Predictions of a model fitted to DFT for real and hypothetical materials (not simulated directly).

formula, symmetry, case, theory, remark, EA [eV]
Aurivillius-phase W2Bi2O9, "Pbcn, no. 60", "(112) face, from the bulk band edges", ML-r2SCAN, -, 4.91
Nd4NS3Br3, "P6_3mc, no. 186", "(11-20) face, from the bulk band edges", ML-HSE06, 4f levels left out, 2.50
potassium magnesium hydride, "R-3m, no. 166", "(0001) face, from the bulk band edges", ML-r2SCAN, -, -0.09
SbSiTe4, "P-1, no. 2", "(001) face, from the bulk band edges", ML-r2SCAN+rVV10, -, 4.28
SnCrAgS3, "Cmcm, no. 63", "(131) face, from the bulk band edges", ML-r2SCAN+rVV10, -, 4.61
Bi2Ag4O5, "Pnna, no. 52", "(100) face, from the bulk band edges", ML-r2SCAN, -, 3.70
ordered BeGe0.5Si0.5N2, "I-4, no. 82", "(001) face, from the bulk band edges", ML-HSE06, -, 2.29
InSbS3, "R3m, no. 160", "(11-20) face, from the bulk band edges", ML-r2SCAN+rVV10, -, 4.58
CaFe3F9, P21/m, "(10-2) surface, from the bulk band edges", ML-HSE06, -, 4.39
BeMgSe2, "Pmn2_1, no. 31", "(010) face, from the bulk band edges", ML-r2SCAN+rVV10, -, 2.97
In2MnSe2S2, "C2, no. 5", "(12-1) face, from the bulk band edges", ML-r2SCAN, -, 4.72
CuGd2NaSe4, "P2_1/m, no. 11", "(010) face, from the bulk band edges", ML-r2SCAN+rVV10, -, 3.56
CdDyKTe3, "Cmcm, no. 63", "(021) face, from the bulk band edges", ML-r2SCAN+rVV10, 4f levels left out, 3.07
ordered Ba0.5Ca0.5Se, "R-3m, no. 166", "(10-14) face, from the bulk band edges", ML-r2SCAN+rVV10, -, 2.33
ScBi3S6, "Cmc2_1, no. 36", "(130) face, from the bulk band edges", ML-r2SCAN+rVV10, -, 4.01
Ca2Ba4O7, "P2_1/c, no. 14", "(001) face, from the bulk band edges", ML-HSE06, -, 0.07